Estimates from a network trained on simulations for known or invented materials (not first-principles results):

Crystal; Symmetry; System; Theory; Migration barrier [eV]
Y2Sc3Al5O15; Cmc21; migration of the Sc vacancy, ion charge: 2, path: the easiest; ML-HSE06 on a learned potential's paths; 2.5